LaCu2Be2C (No. 139); ML-r2SCAN meta-GGA; reflectance (λ = 550 nm): 50.5 %
Ca3Au2As (P-3m1); ML-r2SCAN meta-GGA; reflectance (λ = 550 nm): 52.0 %
SrGaAg (No. 156); ML-r2SCAN meta-GGA; reflectance (λ = 550 nm): 62.8 %
Sr2Ni3Sn10Pt2Au2 (C2); ML-r2SCAN meta-GGA; reflectance (λ = 550 nm): 60.1 %
TiGe (No. 225); ML-r2SCAN meta-GGA; reflectance (λ = 550 nm): 48.2 %
YFeZnGa2 (P4/mmm); ML-r2SCAN meta-GGA; reflectance (λ = 550 nm): 49.5 %
La2Au4ZnAl3 (No. 115); ML-r2SCAN meta-GGA; reflectance (λ = 550 nm): 56.6 %
MgZrNi2Al2 (P6/mmm); ML-r2SCAN meta-GGA; reflectance (λ = 550 nm): 51.5 %
TaFe3C (No. 221); ML-r2SCAN meta-GGA; reflectance (λ = 550 nm): 52.0 %
TaP7 (Fm-3m); ML-r2SCAN meta-GGA; reflectance (λ = 550 nm): 53.4 %
Zr2CuNi8Mo (No. 74); ML-r2SCAN meta-GGA; reflectance (λ = 550 nm): 61.9 %
SrAu9Ge2 (No. 166); ML-r2SCAN meta-GGA; reflectance (λ = 550 nm): 58.1 %
La2InTe (No. 63); ML-r2SCAN meta-GGA; reflectance (λ = 550 nm): 36.7 %
La2Pt3NbGe4 (No. 115); ML-r2SCAN meta-GGA; reflectance (λ = 550 nm): 51.1 %
LaZn4Si3 (No. 123); ML-r2SCAN meta-GGA; reflectance (λ = 550 nm): 56.4 %
Ba4Al3Zn3SiPd (No. 166); ML-r2SCAN meta-GGA; reflectance (λ = 550 nm): 48.2 %
TeAgGa (No. 12); ML-r2SCAN meta-GGA; reflectance (λ = 550 nm): 41.4 %
Rh3MgGe4 (No. 6); ML-r2SCAN meta-GGA; reflectance (λ = 550 nm): 48.7 %
Al2PdIn3 (No. 65); ML-r2SCAN meta-GGA; reflectance (λ = 550 nm): 75.2 %
CaLa2Mg5ZnAg2 (No. 160); ML-r2SCAN meta-GGA; reflectance (λ = 550 nm): 64.6 %
Nb3IrZn2 (No. 164); ML-r2SCAN meta-GGA; reflectance (λ = 550 nm): 59.6 %
NpSc8Nb2Pt11 (No. 123); ML-r2SCAN meta-GGA; reflectance (λ = 550 nm): 54.5 %
CoNiRhAu (No. 47); ML-r2SCAN meta-GGA; reflectance (λ = 550 nm): 67.1 %
Ca6TiZn8Ge5 (No. 62); ML-r2SCAN meta-GGA; reflectance (λ = 550 nm): 53.0 %
CrAuAl2 (Cmcm); ML-r2SCAN meta-GGA; reflectance (λ = 550 nm): 51.9 %
Y2Pd3GaAl4 (No. 115); ML-r2SCAN meta-GGA; reflectance (λ = 550 nm): 56.1 %
Sr2Si (I4/mcm); ML-r2SCAN meta-GGA; reflectance (λ = 550 nm): 46.1 %
Ti6NbGa5 (No. 65); ML-r2SCAN meta-GGA; reflectance (λ = 550 nm): 54.9 %
MnPd2Ta3 (No. 26); ML-r2SCAN meta-GGA; reflectance (λ = 550 nm): 57.0 %
Pt9AgP2 (No. 123); ML-r2SCAN meta-GGA; reflectance (λ = 550 nm): 62.5 %
ScAu3Al2 (No. 194); ML-r2SCAN meta-GGA; reflectance (λ = 550 nm): 56.7 %